Compound & Symmetry & Functional & Remark & Result \\
\hline
amorphous Ga0.6Be0.4O0.79N0.34 on GaAs & - & ML-r2SCAN with hybrid band edges & a learned potential made the glass; this method failed a lab check & conduction band offset (Ga$_{0.6}$Be$_{0.4}$O$_{0.79}$N$_{0.34}$ minus GaAs) 0.66 eV \\
La$_3$CrW$_9$Rh$_2$As$_{36}$ & P$\bar{3}$, No. 147 & ML-DFT-r2SCAN & - & shear modulus 78 GPa \\